Machine-learning estimates for known or invented materials.

ML-r²SCAN run on amorphous SiO2/HfO2 with an oxide layer of Ge, at 10.9×10¹⁴ cations/cm² (remark: a learned potential made the glass; this method failed a lab check; the HfO2 is largely crystalline) finished: ΔV_T = -0.060 V
ML-r2SCAN+rVV10 with HSE06 band edges run on Te2SO7 (Pmn21), Nd on Te's site (remark: further charges may be stable; 4f levels left out) finished: acceptor ionization energy (−/0) = 0.99 eV
ML-r2SCAN on a learned potential's paths run on MgAl2C2 (P-3m1), magnesium vacancy migration, ion charge: 2, path: the easiest finished: E_mig = 1.28 eV
ML-RPBE run on (13-1) HfTi2N surface (C2/m) finished: E_ads(H) from RPBE = -1.26 eV
ML-r²SCAN run on amorphous indium-arsenic-selenium (25 at.% In, 23 at.% As and 52 at.% Se) (remark: a learned potential made the glass) finished: dielectric constant κ (static) = 17.1
ML-r2SCAN+U run on Tl2Ni2O7 (Fd-3m) finished: heat of formation = -0.77 eV per atom
ML-r2SCANh run on La3CuO5 (P21) (remark: without LO-TO splitting) finished: highest phonon wavenumber at q = 0 (without LO–TO splitting) = 623 cm^-1
ML-r²SCAN run on (100) cubic perovskite cesium tantalate surface finished: ionization potential (IP) = 3.96 eV
ML-r2SCAN+rVV10 with HSE06 band edges run on SrMgAg4Sn2Te8 (I-4), substitutional phosphorus impurity at the tellurium site (remark: further charges may be stable) finished: acceptor ionization energy (−/0) = 0.18 eV
ML-r2SCAN+rVV10 with HSE06 band edges run on Cu3Ga3Te4Se2 (C2), substitutional nitrogen impurity at the selenium site, growth conditions most conducive to defect formation (remark: further charges may be stable) finished: defect formation enthalpy with the Fermi energy at midgap = 1.69 eV
ML-r²SCAN run on TeSe (P42/mmc), single Te ↔ Se site swap, charge: 0 finished: defect formation energy E_form of a closely spaced antisite pair = 0.23 eV
ML-r²SCAN run on Zr3Ca/SiO2 (remark: a learned potential made the glass) finished: work of separation with slabs frozen at the interface geometry = 2.64 J m-2
ML-r²SCAN run on LiYBAl (F-43m) finished: shear modulus μ = 60 GPa
ML-HSE run on RbNaCO3 (C2/m) finished: electronic dielectric constant = 2.27
ML-BEEF-vdW, on RPBE's structures run on Sr2Pd6GaGe (C2/m), (101) surface finished: BEEF-vdW sulfur adsorption energy E_ads = -1.72 eV
ML-r2SCAN+rVV10 run on NaBi2Cl7 (P-1) finished: heat of formation = -1.38 eV per atom